- KCaGd4YO5Cl6 (P3): ML-DFT (r2SCAN) mh* 5.5 mₑ
- Gd12Ta3SbO28 (C2/m): ML-DFT (r2SCAN) mh* 6.1 mₑ